BaSr₄HgS₁₃ [No. 60] by ML-GW (G0W0@r2SCAN) -> predicted E_gap 3.24 eV
SbP₃S₉ [No. 20] by ML-HSE -> predicted E_gap 2.67 eV
Cs2Tl2Cu2SbVTe8 [P2] by ML-DD-r2SCANH with spin-orbit coupling -> predicted E_gap 1.03 eV
Rb₂SrSnO₄ [No. 5] by ML-HSE -> predicted E_gap 4.00 eV